Properties predicted by machine learning for possibly hypothetical materials (not first-principles results).

With ML-DFT (r2SCAN), we obtain for SrSb (space group P63/mmc, hexagonal) a ħω of the lowest plasmon of 1.9 eV.
Calculations on Li2Y6InGaPd13 (space group R3m) with ML-DFT (r2SCAN) yield a ħω of the lowest plasmon of 10.7 eV.
With ML-DFT (r2SCAN), we obtain for Au5Zn4Ga (space group I4/m, tetragonal) a ħω of the lowest plasmon of 11.2 eV.
With ML-DFT (r2SCAN), we obtain for Mg5Bi (space group P6/mmm) a ħω of the lowest plasmon of 11.5 eV.
Calculations on Tb5Zn4Tl (space group P4/mmm, tetragonal) with ML-DFT (r2SCAN) yield a ħω of the lowest plasmon of 12.6 eV.
Calculations on La6ZnSi2 (space group Immm, orthorhombic) with ML-DFT (r2SCAN) yield a ħω of the lowest plasmon of 11.7 eV.
With ML-DFT (r2SCAN), we obtain for Li3Rh4As (space group R-3m, rhombohedral) a ħω of the lowest plasmon of 16.8 eV.
Calculations on CaTiNi2Au4 (space group R-3m, rhombohedral) with ML-DFT (r2SCAN) yield a ħω of the lowest plasmon of 11.0 eV.
With ML-DFT (r2SCAN), we obtain for La5ZrAl22Ni12Au (space group P-4m2, tetragonal) a ħω of the lowest plasmon of 14.8 eV.
Calculations on BaIrIn3 (space group Pm-3m, cubic) with ML-DFT (r2SCAN) yield a ħω of the lowest plasmon of 11.3 eV.
With ML-DFT (r2SCAN), we obtain for SrAu3Ga4O12 (space group P63mc) a ħω of the lowest plasmon of 2.7 eV.
Calculations on CaSn6Ir6Pd2Pt3Rh2 (space group P3m1, trigonal) with ML-DFT (r2SCAN) yield a ħω of the lowest plasmon of 16.6 eV.